# A fitted model's guesses for real and hypothetical materials (not simulated directly)

With ML-DFT (PBEsol), we obtain for orthorhombic GaSi$_{3}$Y$_{4}$ (space group Pmm2) a bulk modulus of 88 GPa. Calculations on monoclinic CuGe$_{3}$Pt (space group C2/m) with ML-DFT (r2SCAN) yield a predicted band gap of 0.0 eV.